Estimates for ideal, clean interfaces

Crystal; Functional; Remark; Result
Fm-3m CaS(100) on P42/mnm MgSb2O6(001); surrogate r2SCAN+rVV10; -; work of separation (WoS) 1.18 J/m2
4H-CdBr2 (0001) [4H polytype] with a trigonal ZrTe2 (0001) overlayer; surrogate r2SCAN+rVV10; this method failed a lab check: work of separation; work of separation (WoS) 0.25 J/m2
Sb (0001)/TiO2 (101) (rutile type); surrogate r2SCAN+rVV10; this method failed a lab check: a work of adhesion's change between two substrates; interfacial cleavage energy 0.3 J/m2
Rh (001)/V-terminated cubic perovskite-type SrVO3 (001); surrogate r2SCAN+rVV10; this method has passed no lab check, and failed one on pairs that react; interfacial cleavage energy 2.16 J/m2
zinc-blende AlSb (110) with an orthorhombic VB (010) overlayer; surrogate r2SCAN+rVV10; this method failed a lab check: work of separation; work of separation (WoS) 2.87 J/m2
Ca (111)/B-terminated CuAl2-type Ta2B (001); surrogate r2SCAN+rVV10; this method has passed no lab check, and failed one on pairs that react; interfacial cleavage energy 2.46 J/m2
Zn (0001)/N-terminated ε-Fe2N-type Ta2N (0001); surrogate r2SCAN+rVV10; this method has passed no lab check, and failed one on pairs that react; interfacial cleavage energy 1.05 J/m2
AlB2-type YSi2 (10-10) with a tetragonal SrGa4 (112) overlayer; surrogate r2SCAN+rVV10; -; work of separation (WoS) 1.47 J/m2
Ir(111) on NaF(110) (rock salt structure); surrogate r2SCAN+rVV10; this method failed a lab check: a work of adhesion's change between two substrates; interfacial cleavage energy 0.6 J/m2
cubic BaSnO3 (100) with a tetragonal CuAu (001) overlayer; surrogate r2SCAN+rVV10; this method failed a lab check: work of separation; work of separation (WoS) 2.25 J/m2
rhombohedral NiTiO3 (0001) with a rhombohedral Bi (0001) overlayer; surrogate r2SCAN+rVV10; this method failed a lab check: work of separation; work of separation (WoS) 0.75 J/m2
orthorhombic SrHfO3 (010) with a fcc Co (100) overlayer; surrogate r2SCAN+rVV10; this method failed a lab check: work of separation; work of separation (WoS) 1.39 J/m2